Within ML-r2SCAN, MgNi3AuB in P6/mmm is found to have a longitudinal sound speed of 5.15 km/s.